Properties predicted by machine learning for materials that may not exist:

According to ML-r²SCAN+rVV10, amorphous Si52C39H9 (at.%, 1.916 g/cm3) (remark: a learned potential made the glass) has an elastic modulus of 100 GPa.

According to ML-r²SCAN+rVV10, amorphous S36Zn32Ge19Si13 oxide (remark: a learned potential made the glass) has an elastic modulus of 52.9 GPa.

According to ML-r²SCAN+rVV10, amorphous Zr54N34Ti12 at 2.233 g/cm³ (remark: a learned potential made the glass) has an elastic modulus of 154 GPa.

According to ML-r²SCAN+rVV10, amorphous Ge22As32Te31Se15 (remark: a learned potential made the glass) has an elastic modulus of 22.3 GPa.

At the ML-r²SCAN+rVV10 level, amorphous Al58Ti23Sr19 oxide (remark: a learned potential made the glass) shows an elastic modulus of 103 GPa.

At the ML-r²SCAN+rVV10 level, amorphous Si40As18Se42 (remark: a learned potential made the glass) shows an elastic modulus of 27.3 GPa.

According to ML-DFT (r2SCAN), amorphous Mo52Fe29Y14Si5 (remark: a learned potential made the glass; the modulus is about 15% above a fully relaxed glass's) has an elastic modulus of 110 GPa.

According to ML-r²SCAN+rVV10, amorphous Hf79Sr13Zr8 oxide (remark: a learned potential made the glass) has an elastic modulus of 130 GPa.

According to ML-DFT (r2SCAN), amorphous Al62Mg20Zr18 (remark: a learned potential made the glass; the modulus is about 15% above a fully relaxed glass's) has an elastic modulus of 93 GPa.

At the ML-r²SCAN+rVV10 level, amorphous In11Sb12Se77 (remark: a learned potential made the glass) shows an elastic modulus of 19.4 GPa.

At the ML-r²SCAN+rVV10 level, amorphous W25Se44S31 (remark: a learned potential made the glass) shows an elastic modulus of 33.7 GPa.

At the ML-r²SCAN+rVV10 level, amorphous (TiO2)0.38(ZrO2)0.32(HfO2)0.3 (remark: a learned potential made the glass) shows an elastic modulus of 136 GPa.